Output of a DFT surrogate for materials that may not exist (not first-principles results)

With ML-r2SCAN, we obtain for orthorhombic O$_{5}$PaSb (#51) a wavenumber of the highest-lying longitudinal polar phonon of 865 cm^-1.
With ML-r2SCAN, we obtain for tetragonal O$_{5}$S$_{2}$Sm$_{2}$Ti$_{2}$ (#139) a wavenumber of the highest-lying longitudinal polar phonon of 993 cm^-1.